Estimated by a model fitted to DFT

{"formula": "rhodium (001) on anti-CdI2-structured tantalum hemicarbide (01−12)", "xc": "surrogate r2SCAN+rVV10", "remark": "this method has passed no lab check, and failed one on pairs that react", "work of separation [J/m²]": 5.01}
{"formula": "hafnium diboride (11-20)/tetragonal hafnium oxide (001) junction", "xc": "surrogate r2SCAN+rVV10", "remark": "this method failed a lab check: work of separation", "work of separation [J/m²]": 2.31}